Estimates from a network trained on simulations for real and hypothetical materials.

ML-r²SCAN run on Mo host with Os solute at T = 650 K finished: free energy of segregation to grain boundaries = -0.89 eV
ML-r²SCAN run on Ag host with In solute at T = 800 K finished: free energy of segregation to grain boundaries = -0.11 eV